Compound, Space group, Theory, Interband ε2 at 1 eV
Hf9Sn3As12P4, "I-43d, #220", ML-r2SCAN, 22.8
SrYNi3BiAs3, "P1, #1", ML-r2SCAN, 26.8
Ni2Ba5Cu, "I4/mmm, #139", ML-r2SCAN, 25.9
Er5Au2Bi, I4/mcm, ML-r2SCAN, 33.6
CaHf4Pd5, "P1, #1", ML-r2SCAN, 37.1
Ru5SrSi4, "P4/mmm, #123", ML-r2SCAN, 16.5
Sc3Zn12InTe2O6, "Pm, #6", ML-r2SCAN, 10.8
Y3CuTe2, "C2/m, #12", ML-r²SCAN+rVV10, 17.9